Estimated by a model fitted to DFT

β-SiC, vacancy of C next to interstitial Na by surrogate HSE06 (remark: shallow levels aren't counted) -> +3/+2 transition level relative to the CBM (downward) 1.29 eV